Estimates, from a fitted model

Columns: ML-estimated enthalpy of formation from the elements [eV/atom]; ML-estimated rigidity [GPa]; ML-estimated atomic volume [Å³]; ML-estimated compression modulus [GPa]; ML-estimated T_m [K]
HoCoTe3O9 | -1.7, 32.9, 14.4, 55, 1187
Lu2Au5F21 | -2.0, 12.2, 15.1, 22.4, 644
BaGa7Ni3H29 | -0.06, 11.3, 11.4, 17.5, 455
SbBrO | -1.1, 15.1, 23, 25.0, 663
Pd10Zr7 | -0.78, 33.6, 17.6, 147, 1602
Ga3LiO5 | -2.3, 53, 11.1, 115, 1715
Cs2Rb4LiLa2Cl13 | -2.4, 8.3, 34, 17.1, 951
GeHf2F12 | -3.5, 29.3, 13.4, 54, 828
HNO2 | -0.35, 7.2, 11.1, 12.4, 274
In0.64Se0.36 | -0.37, 18.0, 27, 35.0, 775
MnCl2SiO5 (C2/c, no. 15) | -1.7, 17.9, 16.6, 25.2, 672
K2NaNdCl6 | -2.4, 10.0, 29, 19.7, 945
MgV2 | 0.08, 43.0, 16.1, 106, 1452
Rb2B29 | -0.11, 148, 8.8, 162, 2239
Sr2GeI4Cl4 | -1.6, 8.7, 34, 19.0, 662
CaIn6 | -0.24, 14.3, 26, 41.4, 646
VCrAu3O12 | -0.9, 16.4, 15.2, 32.7, 740
AuI3 (P63/mcm, no. 193) | -0.06, 6.7, 38, 13.0, 511
C3Tl4 | 0.9, 28.3, 19.5, 63, 774
In5KS8 | -0.9, 20.2, 23, 49.1, 1226
AgCIO | -0.40, 6.3, 24, 15.0, 636
Hf5Cu3 | -0.15, 56, 18.2, 123, 1576
Mn0.01Fe0.99S1.33 (C2/m) | -0.56, 24.2, 16.3, 45.8, 1191
NiI2(H2O)6 | -0.9, 9.0, 11.8, 18.9, 550
Na3Te2Rh | -0.75, 11.8, 27, 25.6, 926
Ba2Ca2Hf5Al3Pb2 | -0.37, 33.4, 27, 54, 1480
GePt2 | -0.39, 54, 16.1, 198, 1487
CoSe0.0534S0.8366 | -0.50, 61, 14.4, 112, 1474
InAsO3 | -1.6, 26.1, 14.6, 67, 1139
KTaI6 | -0.80, 4.75, 41, 10.0, 676
Na2.085S2.98Se0.02 | -0.9, 11.9, 22, 22.3, 645
Sc5B3 | -0.59, 63, 16.3, 101, 1781